{"formula": "RhSi on 6H-SiC(0001)", "xc": "ML-r²SCAN", "specific interfacial energy [J m-2]": 1.74}
{"formula": "YGa₆ contact on silicon(001)", "xc": "ML-r²SCAN", "specific interfacial energy [J m-2]": 0.52}